Predictions of a model fitted to DFT for materials that may not exist (not calculations):

| Crystal | Symmetry | System | Functional | E_form [eV] |
|---|---|---|---|---|
| AgTa3O8 | C2/c | neutral Ag monovacancy, Ag-rich chemical potentials | ML-r²SCAN | 1.03 |
| BaLaCuSrO6 | P4/mmm | neutral O vacancy, O-rich | ML-r2SCAN+U | -0.10 |
| GaTa4Te4S4 | F-43m | neutral Ga monovacancy, Ga-rich chemical potentials | ML-r²SCAN | 1.45 |
| YScN2 | Pnma | neutral N monovacancy, N-rich chemical potentials | ML-r²SCAN | 3.30 |
| CaThGeTe | P4/mmm | neutral Te monovacancy, Te-rich chemical potentials | ML-r2SCAN+rVV10 | 4.38 |
| Ba3Ti3O6(GaO3)2 | P-62m | neutral Ga vacancy, Ga-rich | ML-r²SCAN | 7.48 |
| V3CuPd9Pt2 | Ama2 | neutral Cu monovacancy, Cu-rich chemical potentials | ML-r²SCAN | 1.22 |
| SmDy3SbRu3O12 | P-1 | neutral Sm monovacancy, Sm-rich chemical potentials | ML-r²SCAN | 7.69 |
| ditantalum carbide (Ta2C) | P-31m | neutral C monovacancy, C-rich chemical potentials | ML-r²SCAN | 2.99 |
| Hf6Mg4Nb5N8 | P63/mcm | neutral N monovacancy, N-rich chemical potentials | ML-r²SCAN | 3.54 |
| Tb2Ir2Pb | P4/mbm | neutral Ir monovacancy, Ir-rich chemical potentials | ML-r²SCAN | 0.50 |
| ScHfCo2 | P4/mmm | neutral Hf monovacancy, Hf-rich chemical potentials | ML-r²SCAN | 3.72 |